formula; space group; case; functional; remark; result
BeO(11-20) covered by NbAs(103); -; -; ML-r2SCAN+rVV10; this method failed a lab check; work of separation 0.4 J/m²
AuCu3 on 6H-SiC(000-1); -; -; ML-r2SCAN with HSE06 band edges; this method failed a lab check; electron barrier 1.1 eV
interface of β-Al0.75In0.5Ga0.75O3 with β-Lu2O3, strained to β-AlIn0.25Ga0.75O3 (−201); -; -; an ML model of a dielectric-dependent hybrid with spin–orbit coupling; this method failed a lab check; hole barrier from the first layer into the second -0.4 eV
BiRu on amorphous ZrO2; -; -; ML-DFT (r2SCAN); a learned potential made the glass; unrelaxed work of separation 0.1 J/m²
glassy SnZnLaBaOx (Sn:Zn:La:Ba = 44:30:14:12); -; -; ML-DFT (r2SCAN); a learned potential made the glass; static dielectric constant 16
Hf2MnAg intermetallic; P4/mmm; (104)-oriented surface; ML-DFT-PBEsol; -; surface energy 2.0 J/m2
Zr2AsTe2 bilayer; -; -; ML-r2SCAN+rVV10; this method failed a lab check; work of separation 0.36 J/m²
Y4In5Br2; Cmmm; -; ML-DFT (r2SCAN); -; shear modulus 28 GPa
Ba5AlAt5; C2/m; -; ML-DFT (r2SCAN); -; plasma frequency 0.5 eV
Ge1 Mg3 Te12 Zn8; P1; -; ML-DFT (r2SCAN); -; electronic permittivity by r2SCAN 7.5
Ca(111)/LuNbO4(110); -; -; ML-r2SCAN+rVV10 with HSE06 band edges; this method failed a lab check; electron barrier 0.5 eV
RaTiO3 (radium titanium oxide); P6_3/mmc; -; ML-hybrid DFT (HSE06); -; electronic permittivity 4.9
Rb2HgO2 (rubidium mercury oxide); I4/mmm; (001)-oriented surface; ML-r2SCAN+U; -; ionization energy 3.2 eV
GeC(110) (F-43m) covered by Na(110); -; -; ML-r2SCAN+rVV10; this method failed a lab check; work of separation 1.5 J/m²
CdZnSe2 (cadmium zinc selenide); R3m; (11-20)-oriented surface, from the bulk band edges; ML-r2SCAN+rVV10; -; ionization energy 5.8 eV
Fe2MoO6 (iron molybdenum oxide); C2/c; -; ML-r2SCAN+U; -; bulk modulus 92 GPa